# Neural-network predictions for real and hypothetical materials (not calculations)

Calculations on a (130)-oriented Y₃Ga₂ surface (space group I4, no. 79) with ML-r²SCAN yield an E_vac − EF of 3.37 eV.
With ML-r²SCAN, we obtain for a (013)-oriented TiAsS surface (space group Immm, no. 71) an E_vac − EF of 5.09 eV.
Calculations on a (102)-oriented NbAl₂ surface (space group Fddd, no. 70) with ML-r²SCAN yield an E_vac − EF of 4.33 eV.
With ML-r²SCAN, we obtain for a (0001)-oriented MnTaTe₄ surface (space group P3̄m1, no. 164) an E_vac − EF of 4.80 eV.